{"formula": "AgAl3Sb2Te2", "sg": "P-4m2, No. 115", "xc": "ML-GW (G0W0 from HSE06)", "estimated energy band gap [eV]": 1.96}
{"formula": "c-BN(110)/ZrIr3 interface", "xc": "ML-r²SCAN", "interface energy [J/m2]": 3.61}
{"formula": "Zr3As4", "sg": "P4/nmm, No. 129", "case": "(110) facet", "xc": "ML-r²SCAN", "E_vac − EF [eV]": 4.23}
{"formula": "Cu3Au(111) on top of Al2O3(100) (β-gallia structure)", "xc": "ML-r2SCAN+rVV10", "remark": "this method failed a lab check", "ideal work of separation (W_sep) [J/m2]": 0.56}
{"formula": "Fm-3m Al(110) on Pnma Sb2Se3(100)", "xc": "ML-r2SCAN+rVV10 with HSE06 band edges", "remark": "this method failed a lab check", "n-type SBH [eV]": 0.31}
{"formula": "S3SeN8", "sg": "Cmc21, No. 36", "xc": "ML-r2SCAN+D4", "total (electronic + ionic) dielectric constant": 6.42}
{"formula": "amorphous Mg53Sr38Si9 oxide", "xc": "an ML model of a learned potential", "density ρ [g/cm^3]": 3.63}
{"formula": "ZnGeN2(100) [Pna21]/SrMg2Sb2(0001) [P-3m1] junction", "xc": "ML-r2SCAN+rVV10", "remark": "this method failed a lab check", "separation work [J/m2]": 1.54}
{"formula": "crystalline Hf3Cu on amorphous Al2O3", "xc": "ML-r²SCAN", "remark": "a learned potential made the glass; this method failed a lab check", "metal gate effective work function [eV]": 3.67}
{"formula": "RbPrO2", "sg": "P21/c, No. 14", "case": "(011) facet, from the bulk band edges", "xc": "ML-r²SCAN", "remark": "4f levels left out", "ionization potential (IP) [eV]": 3.44}
{"formula": "SrTbIr4", "sg": "R-3m, No. 166", "case": "(0001) facet", "xc": "ML-r²SCAN", "E_vac − EF [eV]": 2.44}
{"formula": "Ba6SnTa4O18", "sg": "R-3m", "case": "Sn on Ta's site", "xc": "ML-HSE", "remark": "further charges may be stable", "ε(0/+) − Ev [eV]": 0.32}
{"formula": "NH4NaLi2(WO4)2", "sg": "C2, No. 5", "xc": "ML-r²SCAN", "electron effective mass [mₑ]": 5.5}
{"formula": "C3H6ClNO", "sg": "P21/c, No. 14", "xc": "ML-r2SCAN and r2SCAN+rVV10", "clamped-ion dielectric permittivity ε(∞)": 2.59}
{"formula": "Pd", "sg": "Fm-3m", "case": "dilute Ga solute", "xc": "ML-r²SCAN", "dissolution energy from the elemental solute [eV]": -2.02}
{"formula": "ZrOsAl", "sg": "Amm2", "case": "(010) surface", "xc": "ML-r²SCAN", "specific surface energy [J/m2]": 2.15}